non-crystalline GaTeSe (atomic ratio Ga:Te:Se = 42:18:40) / ML-r2SCAN meta-GGA (remark: a learned potential made the glass) / dielectric constant κ (static): 13
non-crystalline Zr16.1Ti14Ba4.9O65 / ML-r2SCAN meta-GGA (remark: a learned potential made the glass) / dielectric constant κ (static): 22
non-crystalline Bi27.2Zn16O56.8 / ML-r2SCAN meta-GGA (remark: a learned potential made the glass) / dielectric constant κ (static): 22
non-crystalline Si22.6Ta9.3Mg5.2O41.5N21.4 / ML-r2SCAN meta-GGA (remark: a learned potential made the glass) / dielectric constant κ (static): 9
non-crystalline Zr15Bi14.7Al4.9Mg3O62.4 / ML-r2SCAN meta-GGA (remark: a learned potential made the glass) / dielectric constant κ (static): 22
non-crystalline Sn23In12.4O64.6 / ML-r2SCAN meta-GGA (remark: a learned potential made the glass) / dielectric constant κ (static): 15
amorphous Te50N32Na18 oxide / ML-r2SCAN meta-GGA (remark: a learned potential made the glass) / dielectric constant κ (static): 16
non-crystalline GeSbSe (atomic ratio Ge:Sb:Se = 20:6:74) / ML-r2SCAN meta-GGA (remark: a learned potential made the glass) / dielectric constant κ (static): 9